All values below are estimates from a machine-learned model of what the named method would give, not calculations or measurements. Some random noise has been added.

If you need the pairing energy (isolated neutral defects minus neutral pair, positive if bound) for the nearest-neighbour configuration of the Co interstitial and F occupying one O site in fluorite CeO2, estimated HSE06 gives 0.7 eV.
If you need the defect binding energy (pair and separate parts all uncharged, positive means bound) for the nearest-neighbour pair of the Al interstitial and a single F interstitial in bixbyite Y2O3, estimated HSE06 gives 5.6 eV.
Checked the estimated r2SCAN minimum segregation energy (interface minus semiconductor interior, at the most favourable site) for Zn substituting for Si at the interface of Sn (white tin) on Si(001) (remark: an idealized interface) and got -1.96 eV.
Entry for an extra Zn atom between lattice sites at the plane of contact between Yb and Si(111) (remark: an idealized interface): estimated r2SCAN segregation energy (minimum dopant energy over interface sites minus its energy within the semiconductor) = -3.0 eV.
Note that the estimated HSE06 pair binding energy (energy of the isolated neutral defects minus that of the neutral pair) for the first-neighbour pair formed by Nb on the Ge sublattice and a single Cu atom replacing Ge in SiGe (F-43m) is 1.2 eV.
Next is the AgMg(110)-on-baddeleyite-type ZrO2(111) interface carrying 3.4 atoms of Al per square nanometre (remark: this method failed a lab check: a work of adhesion's change between two substrates), where estimated r2SCAN+rVV10 puts the impurity-modified work of separation at about 1.0 J/m².
Q: What is the estimated r2SCAN interface segregation energy for the Ru interstitial at the junction of amorphous ScTaO4 and SiGe(001) (remark: an idealized interface; a learned potential made the glass)? A: -0.24 eV.
If estimated HSE06 is used for Ta at an interstitial site trapped by a monovacancy with one Al substituted in its first shell in Si (Fd-3m), the resulting interstitial detachment energy (cost of moving the added interstitial far from the cluster, all species neutral) is 2.7 eV.
For a system consisting of CdTe (F-43m) containing a single B atom replacing Cd and a single Cu interstitial as nearest neighbours, the estimated HSE06 pair dissociation energy (energy needed to split the neutral pair into isolated neutral defects) is 0.17 eV.
We report the estimated HSE06 defect-pair binding energy for the nearest-neighbour configuration of one N atom in an interstitial position and substitutional H on the Si site in SiGe (remark: all defects neutral) as about 2.2 eV.
Estimated r2SCAN bulk-to-interface transfer energy (dopant energy at the best interface site minus that in the semiconductor) for an extra Al atom between lattice sites in the interfacial region of Ca5Ge3/SiGe(001) (remark: an idealized interface): -1.78 eV.
For germanium containing a single Ru interstitial attached to the vacancy-dopant cluster BV, the capture energy (drop in energy on adding one neutral interstitial to the neutral cluster) expected from estimated HSE06 is 4.69 eV.
With estimated r2SCAN, the dopant segregation energy (best interface site relative to the semiconductor interior, negative if the interface is preferred) for a single B interstitial at the interface of SiGe(001) with an overlayer of TiSi (remark: an idealized interface) is about -4.1 eV.
For the relaxed separation energy per unit area for a layer of Au(111) on a substrate of OsO2(110) (rutile structure) with 6.4 S atoms per square nanometre sandwiched between them (remark: this method has passed no lab check, and failed one on pairs that react), the estimated r2SCAN+rVV10 value is 0.52 J/m².
For reference, the estimated r2SCAN relaxed work of separation (impurity left on the energetically preferred surface) for Re(0001) on wurtzite-type AlN(11-20) with 0.38 ML of H between them (remark: not checked against measurements) is 1.5 J/m².
